Properties predicted by machine learning for materials that may not exist (not first-principles results).

According to ML-r2SCAN+rVV10, Po7 S5 [P-3m1] has a T<sub>vis</sub> of a 10 nm film of 22 %.

According to ML-r2SCAN+rVV10, Y2NaTe [P4/mmm] has a DOS(E<sub>F</sub>) of 0.55 per eV per atom.

According to ML-r²SCAN, Er2 Ge7 Rh12 [P-6] has an absorption cross section per particle volume (C<sub>abs</sub>/V) for a small sphere immersed in water, 700 to 1350 nm of 4.2 μm²/μm³.

At the ML-r²SCAN level, S1 Sb4 Y5 [R3] shows an imaginary part of the interband dielectric function at 1.5 eV of 8.

According to ML-r²SCAN, As1 Ta3 Te3 [P6<sub>3</sub>/m] has an absorptance averaged over the solar spectrum in the opaque limit of 56 %.

At the ML-r2SCAN+rVV10 level, F5 Na2 Pr1 [Pnma] (at T = 300 K) shows a phonon frequency below which 50% of the heat is carried of 46 cm⁻¹.

At the ML-r²SCAN level, Ba1 In4 La1 Pa2 [R-3m] shows an imaginary relative permittivity (2nk) at 633 nm of 24.

At the ML-r²SCAN level, CsIO2F2 [Cmcm] shows a m<sub>e</sub>* (DOS) of 3 m₀.